Calculated results with some random noise added

Task: estimate the approximate r²SCAN result for aluminum interstitial migration in magnesia (Fm$\bar{3}$m) (rock-salt, +3 charge state).
Answer: migration barrier for 3D diffusion 1.32 eV

Task: estimate the approximate r²SCAN result for boron interstitial migration in disilicon dinitride oxide (Cmc2$_1$) (orthorhombic, +3 charge state).
Answer: ΔE$_m$ ([0 0 1] direction) 1.83 eV

Task: estimate the approximate HSE result for P migration by the vacancy mechanism in Si3N4 (P63/m) (β-phase, on N's site, paired with a vacancy of N, charge +1) (remark: At the highest saddle the closed shell isn't the lowest electronic state).
Answer: ΔE$_m$ ([0 0 1] direction) 5.15 eV

Task: estimate the approximate r²SCAN result for vanadium interstitial migration in indium(III) phosphide (F$\bar{4}$3m) (zinc-blende, +2 charge state, unpaired electrons: 3).
Answer: migration barrier for 3D diffusion 1.1 eV

Task: estimate the approximate r²SCAN result for sulfur interstitial migration in gallia (C2/m) (β-phase, neutral).
Answer: ΔE$_m$ ([0 1 0] direction) 0.44 eV

Task: estimate the approximate r²SCAN result for diffusion of the $\mathrm{S_{O}}$-$\mathrm{V_{O}}$ complex in lanthanum aluminum oxide (R$\bar{3}$c) (rhombohedral, +2 charge state).
Answer: migration barrier for 3D diffusion 1.11 eV

Task: estimate the approximate r²SCAN result for ruthenium interstitial migration in elemental silicon (Fd$\bar{3}$m) (diamond-cubic, neutral, unpaired electrons: 2) (remark: By the program's test, r2SCAN's top is a crossing of two electronic states, and not a smooth saddle).
Answer: migration barrier for 3D diffusion 0.9 eV

Q: What does approximate r²SCAN give for diffusion of the $\mathrm{F_{O}}$-$\mathrm{V_{O}}$ complex in titania (P4$_2$/mnm) (rutile, +3 charge state) (remark: The guest and the vacancy have formal charges of one sign, so they may repel, and be kept together only by the definition)?
A: The migration barrier for 3D diffusion is 1.02 eV.

Q: What does approximate r²SCAN give for silicon interstitial migration in aluminium nitride (P6$_3$mc) (wurtzite, neutral)?
A: The (0 0 1) in-plane migration barrier is 0.66 eV.

Task: estimate the approximate r²SCAN result for argon interstitial migration in tungsten(IV) selenide (P6$_3$/mmc) (bulk 2H, neutral) (remark: r2SCAN's barrier changed by -0.32 eV from the smaller supercell to the larger, so it may not be converged in the cell's size).
Answer: (0 0 1) in-plane migration barrier 1.09 eV

Q: What does approximate HSE give for platinum interstitial migration in yttrium oxide fluoride (R$\bar{3}$m) (rhombohedral, +2 charge state) (remark: In r2SCAN the search met a form with two or more host atoms on other elements' sites, 2.5 eV under the path's top; The r2SCAN search in 96 sites also met a path whose top is at only about 2.0 eV)?
A: The (0 0 1) in-plane migration barrier is 2.41 eV.

Q: What does approximate r²SCAN give for tin interstitial migration in boron nitride (P6$_3$/mmc) (hexagonal, +2 charge state)?
A: The (0 0 1) in-plane migration barrier is 0.57 eV.

Q: What does approximate r²SCAN give for gold interstitial migration in zinc telluride (F$\bar{4}$3m) (zinc-blende, +1 charge state) (remark: The lowest form's or the saddle's largest moves, in the smaller cell and then in HSE06, add up to over 0.8 Å, so HSE06's value is less sure)?
A: The migration barrier for 3D diffusion is 0.39 eV.

Q: What does approximate HSE give for cobalt interstitial migration in yttrium(III) oxide (Ia$\bar{3}$) (bixbyite, +1 charge state, unpaired electrons: 2)?
A: The migration barrier for 3D diffusion is 1.23 eV.

Task: estimate the approximate r²SCAN result for antimony interstitial migration in aluminium arsenide (F$\bar{4}$3m) (zinc-blende, -1 charge state) (remark: In r2SCAN a form with the displaced host atom further from the guest, or the host further rearranged, lies up to 0.6 eV below the lowest compact form).
Answer: migration barrier for 3D diffusion 1.5 eV

Task: estimate the approximate r²SCAN result for aluminum interstitial migration in cadmium(II) telluride (F$\bar{4}$3m) (zinc-blende, +1 charge state).
Answer: migration barrier for 3D diffusion 0.4 eV

Task: estimate the approximate HSE result for hafnium interstitial migration in carborundum (P6$_3$mc) (4H, neutral) (remark: The lowest form's or the saddle's largest moves, in the smaller cell and then in HSE06, add up to over 0.8 Å, so HSE06's value is less sure).
Answer: (0 0 1) in-plane migration barrier 2.99 eV

Q: What does approximate r²SCAN give for diffusion of the $\mathrm{F_{O}}$-$\mathrm{V_{O}}$ complex in hafnium orthosilicate (I4$_1$/amd) (zircon-type, +3 charge state) (remark: The guest and the vacancy have formal charges of one sign, so they may repel, and be kept together only by the definition; The r2SCAN search in 324 sites also met a path whose top is at only about 1.7 eV)?
A: The migration barrier for 3D diffusion is 2.13 eV.

Q: What does approximate r²SCAN give for nitrogen interstitial migration in silicon dioxide (P3$_2$21) (α-quartz, -1 charge state) (remark: The lowest form's or the saddle's largest moves, in the smaller cell and then in HSE06, add up to over 0.8 Å, so HSE06's value is less sure)?
A: The migration barrier for 3D diffusion is 1.67 eV.